This document contains no calculations or measurements, only machine-learned estimates of what each named method would give. Some random noise has been added.

ML-DFT-r2SCAN puts the solute segregation energy (energy with the dopant at its preferred interface site less that with it in the semiconductor) for an interstitial Hf atom at the interface between CaAl2 and Si(111) (remark: an idealized interface) at -0.9 eV.
With the ML-DFT-r2SCAN functional, the interfacial dopant segregation energy for interstitial H placed at the a-Nb2O5-on-Si(100) interface (remark: an idealized interface; a learned potential made the glass) works out to about -1.6 eV.
Checked the ML-DFT-HSE06 attachment energy (one extra neutral interstitial joining a neutral cluster, positive if bound) for a cluster of four Sb substituted next to a vacancy in Si with an extra Ru atom between lattice sites attached and got about 1.3 eV.
When one Zn atom in an interstitial position added to a vacant site bordered by three N in substitutional positions in diamond-cubic Ge (Fd-3m) is treated with ML-DFT-HSE06, the interstitial binding energy (relative to the existing neutral cluster and a distant neutral interstitial, positive if bound) is 3.0 eV.
Within the ML-DFT-HSE06 approximation, the binding energy (positive if they attract) (between neutral defects) for a defect pair of Ni in an interstitial position and Be at the Zn position (Niᵢ–Be_Zn) in B4 ZnO takes the value 1.01 eV.
With the ML-DFT-HSE06 functional, the pairing energy (neutral defects, energy released on pairing) for the Va_Ge–W_i pair in zinc-blende Si0.5Ge0.5 (an ordered alloy) works out to 2.72 eV.
For S at a site normally held by Mo immediately neighbouring a single Na atom replacing Te in MoTe2 monolayer, the neutral binding energy (referenced to the two isolated neutral defects, positive if pairing is favoured) expected from ML-DFT-HSE06 is 1.5 eV.
In the ML-DFT-r2SCAN description of the In(101)/BaWO4(001) (scheelite type) stack with 11.1 atoms of S per square nanometre between the layers (remark: not checked against measurements), the work of separation after relaxation is 0.4 J/m2.
The ML-DFT-r2SCAN interfacial segregation energy (energy at the preferred interface site, taking the semiconductor interior as zero) for the Ti2Ga3/Si(100) interface with C at a site normally held by Si (remark: an idealized interface) is -1.2 eV.
Using ML-r2SCAN+rVV10, we find that the relaxed work of separation for a layer of Al3Sc(111) on a substrate of SiO2(001) (α-cristobalite structure) with N at 7.0 atoms per nm² sandwiched between them (remark: this method failed a lab check: a work of adhesion's change between two substrates) is 2.88 J/m2.
We report the ML-DFT-r2SCAN relaxed work of separation for Ni(001) on PtCoO2(01-12) (delafossite type) with H impurities at 5.1e14 cm⁻² between them (remark: not checked against measurements) as 2.45 J/m2.
According to ML-DFT-HSE06, the binding energy (positive if they attract) (between neutral defects) for the Sc-Pd pair (Sc_Ge–Pd_Ge) in zincblende Si₀.₅Ge₀.₅ (ordered mixed crystal) equals 0.6 eV.
The interstitial detachment energy (cost of moving the added interstitial far from the cluster, all species neutral) that ML-DFT-HSE06 assigns to the Zr interstitial bound to the vacancy-centred B3V cluster in diamond-cubic Ge is 4.2 eV.
ML-DFT-HSE06 puts the binding energy (positive if they attract) (between neutral defects) for a Hf–Mo defect pair (Hf_Ga–Mo_Ga) in CuAu-I ordered InGaAs2 (P-4m2, ordered alloy structure) at 0.31 eV.
The pairing energy for neutral defects (positive means attraction) obtained with ML-DFT-HSE06 for a complex of a Mn-for-Hf substitution and a Na-for-Si substitution in hafnon (HfO<sub>4</sub>Si) is about 2.01 eV.
Question: For the W-Zn pair (W_{i}–Zn_{i}) in rutile stannic oxide (P42/mnm, No. 136), what is the binding energy (positive if they attract) (between neutral defects) in ML-DFT-HSE06? Answer: -0.53 eV.
With the ML-DFT-r2SCAN functional, the dopant segregation energy (best interface site relative to the semiconductor interior, negative if the interface is preferred) for substitutional Mg sitting between the ZrGe2 film and the Ge(111) surface (remark: an idealized interface) works out to -2.1 eV.
Applied to the Ag(111)-on-Ti5Si3(10-10) (Mn5Si3 type) interface carrying Cl at a dose of 9.9e14 cm^-2 (remark: this method has passed no lab check, and failed one on pairs that react), ML-r2SCAN+rVV10 gives the relaxed film-substrate work of separation as about 0.6 J/m2.
